Surrogate-model predictions

* tetragonal MoSi₂(001)/cubic Ar(111): surrogate r2SCAN+rVV10 (remark: this method failed a lab check: work of separation) interface separation energy 0.19 J m-2